Surrogate-model predictions

hexagonal BaAg5(11-21) on top of hexagonal ZnO(10-10) by ML-estimated r2SCAN+rVV10 (remark: this method failed a lab check: work of separation) => work per unit area to separate the interface into two free surfaces 1.4 J m⁻²
tetragonal BiOI(001) on top of tetragonal Cu2ZnGeSe4(001) by ML-estimated r2SCAN+rVV10 => work per unit area to separate the interface into two free surfaces 0.4 J m⁻²
Au(111)/Ta2O5(110) stack by ML-estimated r2SCAN+rVV10 (remark: this method failed a lab check: a work of adhesion's change between two substrates) => reversible work per unit area to separate the interface into two free surfaces 0.7 J m⁻²
hexagonal Hf(10-10) on top of cubic AgI(110) by ML-estimated r2SCAN+rVV10 (remark: this method failed a lab check: work of separation) => work per unit area to separate the interface into two free surfaces 1.7 J m⁻²
orthorhombic Cu2CdSiS4(110) on top of tetragonal LuPO4(110) by ML-estimated r2SCAN+rVV10 => work per unit area to separate the interface into two free surfaces 0.6 J m⁻²
Ag(001)/Sc-terminated ScB2(0001) stack by ML-estimated r2SCAN+rVV10 (remark: this method has passed no lab check, and failed one on pairs that react) => reversible work per unit area to separate the interface into two free surfaces 2.8 J m⁻²
P63/mmc Er(10-10) on Cmcm YGe3(010) by ML-estimated r2SCAN+rVV10 => work per unit area to separate the interface into two free surfaces 3.4 J m⁻²
C2/m TaSb2(001) on P-3m1 Mg3Sb2(10-11) by ML-estimated r2SCAN+rVV10 (remark: this method failed a lab check: work of separation) => work per unit area to separate the interface into two free surfaces 1.4 J m⁻²